Predictions of a model fitted to DFT (not simulated directly)

crystal; method; remark; work of separation (WoS) [J/m²]
niobium-germanium(100)/rhombohedral copper aluminum oxide (01-12) junction; ML-r²SCAN+rVV10; this method failed a lab check; 1.73